Rough figures, taken from calculations and perturbed at random.

The approximate HSE06 result for the E$_{bind}$ (energy released on pairing) for neutral pair from neutral constituents of the F-P pair (F$_{i}$–P$_{Si}$) in zinc-blende Si$_{0.5}$Ge$_{0.5}$ (modeled as an ordered alloy) (remark: P_Si(+1) can rearrange into a lower defect; F_i can rearrange into a lower defect) is 1.45 eV.
System: the H-Ga pair (H$_{i}$–Ga$_{Ti}$) in rutile (TiO$_{2}$) (remark: sensitive to the host's soft mode); functional: approximate HSE06; E$_{bind}$ (energy released on pairing) for neutral pair from neutral constituents: about 3.31 eV.
Turning to Pnma Co$_{2}$Si(001) on P4$_{2}$/mnm Bi$_{2}$MgO$_{6}$(101) (remark: this method failed a lab check: work of separation), the approximate r²SCAN+rVV10 work of separation amounts to 4.4 J m⁻².
If you need the (2+/1+) thermodynamic transition level above the valence band edge for the N-Al pair (N$_{O}$–Al$_{In}$) in bixbyite In$_{2}$O$_{3}$, approximate r²SCAN gives about 0.9 eV.
For the E$_{F}$ − E$_{v}$ at the interface of a PdCu/Si(111) Schottky junction (remark: this method failed its lab check), approximate r²SCAN with HSE06 band edges yields about 0.5 eV.
[approximate HSE06] The E$_{bind}$ (energy released on pairing) for neutral pair from neutral constituents for the C-As pair (C$_{N}$–As$_{N}$) in alpha-GaN is 0.14 eV.
Note that the approximate r²SCAN+rVV10 with HSE06 band edges conduction-band edge of CdSe above that of ZnV$_{2}$O$_{6}$ for the P6$_{3}$mc CdSe(10$\bar{1}$0)/C2/m ZnV$_{2}$O$_{6}$(10$\bar{1}$) heterojunction is about 0.04 eV.
As for the Sr-Sn pair (Sr$_{Hf}$–Sn$_{Hf}$) in monoclinic HfO$_{2}$ (P2$_{1}$/c, no. 14) (remark: the host may rearrange around Sn_Hf–Sr_Hf(+1); a lower state of Sn_Hf–Sr_Hf(+1) may be missing; the host may rearrange around Sn_Hf–Sr_Hf(0)), the (1+/0) thermodynamic transition level below the conduction band edge with approximate HSE06 comes out at about 5.8 eV.
The (2+/1+) thermodynamic transition level below the conduction band edge for Nb on Hf's site next to interstitial H in monoclinic HfO2 (P21/c), according to approximate HSE06, is 2.26 eV.
This section concerns the vacancy-Si pair (v$_{O}$–Si$_{La}$) in hexagonal La$_{2}$O$_{3}$, whose E$_{bind}$ (energy released on pairing) for (Si$_{La}$-v$_{O}$) (q = +3) from Si$_{La}$ (q = +1) + v$_{O}$ (q = +2) in approximate r²SCAN is about 0.4 eV.
Estimated valence-band edge of Mo$_{0.25}$W$_{0.75}$Te$_{2}$ above that of In$_{2}$Se$_{3}$-tet for In2Se3-tet on Mo0.25W0.75Te2 (remark: this method failed a lab check: barrier for holes) (approximate r²SCAN+rVV10 with HSE06 band edges): 0.29 eV.
The segregation energy ΔE$_{seg}$ vs. bulk that approximate HSE06 (VASP, unrelaxed, k points: 4) assigns to substitutional P on Si site 2 (2 Ti and 4 Si neighbors) in the film of the amorphous Ti$_{0.50}$Si$_{0.50}$/Si contact (sample 8) is about -0.53 eV.
Modelling B on Al's site next to interstitial H in wurtzite AlN (P63mc) with approximate HSE06, one finds that the (1+/1-) thermodynamic transition level below the conduction band edge is 1.91 eV.
System: Hf3Si2 on Si(111), with segregated In (remark: this method failed its lab check); functional: approximate r²SCAN with HSE06 band edges; E$_{c}$ − E$_{F}$ at the interface: 0.7 eV.
